# Learned estimates of DFT results for known or invented materials (not first-principles results)

Within ML-HSE06 with spin–orbit coupling, InAs0.375P0.625/In0.125Al0.875Sb on InP(001) (remark: this method failed a lab check) is found to have an electron barrier from the first layer into the second of 0.73 eV.

Within ML-r²SCAN+rVV10, orthorhombic SrCaSi(001) on a rhombohedral NaBiO3(0001) substrate (remark: this method failed a lab check) is found to have a work of separation of 3.80 J/m².

MnCd4S5 (manganese cadmium sulfide) [No. 156] was studied in ML-r2SCAN meta-GGA, where its mean lattice thermal conductivity with one isotope of each element at 300 K by the Boltzmann equation in r2SCAN equals 9.0 W/(m K).

Zr2Mn2Al4Ga2Ru [No. 139] was studied in ML-r2SCAN meta-GGA, where its phonon-limited resistivity at 300 K equals 57 μΩ cm.

the CaTiO3–PbTi0.5Ge0.5O3 heterointerface on a (001) La0.5Bi0.5Al0.75Sc0.25O3 substrate was studied in an ML model of a dielectric-dependent hybrid with spin–orbit coupling (remark: this method failed a lab check), where its hole barrier from the first layer into the second equals -1.08 eV.

A vacancy on the silver sublattice (V_Ag) in Ag8GeS6 [No. 31] (growth conditions giving the lowest defect formation energy) was studied in ML-r²SCAN+rVV10 with HSE06 band edges (remark: further charges may be stable), where its formation energy with Fermi level in mid gap equals 0.27 eV.

Within ML-r2SCAN meta-GGA, Ti3Cu2SiO10 [No. 14] is found to have a shear modulus of 76 GPa.

BaSr23Ca8O32 [P4/mmm] was studied in ML-r²SCAN and PBEsol, where its electronic permittivity equals 3.78.

silicon strontium magnesium oxynitride glass (Sr/(Si+Sr+Mg) = 0.38, Mg/(Si+Sr+Mg) = 0.15, N/(N+O) = 0.13) was studied in an ML model of a learned potential, where its density equals 3.48 g/cm³.

Within an ML model of the study of a defect (r²SCAN+rVV10, against HSE06's band edges), substitutional promethium on the antimony site (Pm_Sb) in ScSb3Te6 [No. 166] (remark: further charges may be stable) is found to have a defect's formation energy in mid-gap, under the growth that favours it of 0.44 eV.

orthorhombic MgSiN2(010) on an orthorhombic Si2N2O(100) substrate, fit 3 was studied in ML-r²SCAN+rVV10 (remark: this method failed a lab check), where its work of separation equals 3.61 J/m².

Within ML-r2SCAN meta-GGA, the La-Co-Cu compound La12Co6Cu [No. 204] is found to have a shear modulus of 11.5 GPa.

Within ML-r2SCAN meta-GGA, amorphous SiO2/HfO2 with a mixed-oxide dipole layer (50% B, 50% Th) (remark: a learned potential made the glass; this method failed a lab check; the HfO2 is largely crystalline) is found to have a threshold shift of -0.330 V.

Within ML-r2SCAN meta-GGA, Sn3MoC4 (tin molybdenum carbide) [No. 194] is found to have a shear modulus of 82 GPa.

hexagonal Na3P(0001) on rhombohedral Ca2Pt3O8(0001) was studied in ML-r²SCAN+rVV10 with HSE06 band edges, where its valence offset (film less substrate) equals 1.35 eV.

Within ML-r2SCAN meta-GGA, a single gallium impurity atom in Ta [No. 194] is found to have a heat of solution from its element of -0.64 eV.

Within ML-r2SCAN meta-GGA, Pt3Lu on amorphous ZrO2 (remark: a learned potential made the glass) is found to have a unrelaxed work of separation of 2.43 J/m².

amorphous Si53Mg30Ge17 oxide was studied in ML-r2SCAN meta-GGA (remark: a learned potential made the glass), where its static dielectric constant equals 6.15.

Within ML-r2SCAN meta-GGA, the Y-Co-Cu compound YCo2Cu3 [No. 51] is found to have a shear modulus of 54 GPa.

Tb2CuC4O12 [P-1] was studied in ML-r²SCAN and HSE06, where its electronic permittivity equals 2.88.

Within ML-r2SCAN meta-GGA, YBeVO4 (yttrium beryllium vanadium oxide) [No. 11] is found to have an estimated band gap of 0.79 eV.

KEuI3 (potassium europium iodide) [No. 63] was studied in ML-r²SCAN+rVV10, where its hole mass equals 37 m_e.

Within ML-HSE06 hybrid DFT, MgInGaTe4 (magnesium indium gallium telluride) [No. 33] is found to have an estimated band gap of 1.96 eV.

LiNb4InTe8 (lithium niobium indium telluride) [No. 164] was studied in ML-r2SCAN meta-GGA, where its bulk modulus equals 40.0 GPa.

Within ML-r2SCAN meta-GGA, Y2SnS5 (yttrium tin sulfide) [No. 44] is found to have a hole mass of 1.03 m_e.

CuPd(110) on Nb2O5(100) (B-type pentoxide structure) was studied in ML-r²SCAN+rVV10 with HSE06 band edges, where its electron barrier equals 0.46 eV.

Within ML-HSE06 hybrid DFT, Y7V8WO32 [I-4] is found to have an estimated band gap of 1.41 eV.

Within an ML model of a dielectric-dependent hybrid with spin–orbit coupling, Ba0.5Ca0.5SnO3/Ba0.5Pb0.5HfO3 on SrSnO3(001) (remark: this method failed a lab check) is found to have an electron barrier from the first layer into the second of 1.30 eV.

Sr on CdSe(0001) was studied in ML-r2SCAN meta-GGA, where its interface energy equals -4.20 J/m².

Within ML-r2SCAN meta-GGA, SrLaZn19Pd3Au10 [No. 119] is found to have a plasma frequency of 4.22 eV.

Interstitial oxygen diffusion in NiNb3(PO4)6 [No. 1] (ion charge: -2, path: the easiest) was studied in ML-HSE06 on a learned potential's paths, where its migration barrier equals 0.93 eV.

RbAgUSe3 (rubidium silver uranium selenide) [No. 53] was studied in ML-r2SCAN meta-GGA, where its static dielectric constant equals 12.8.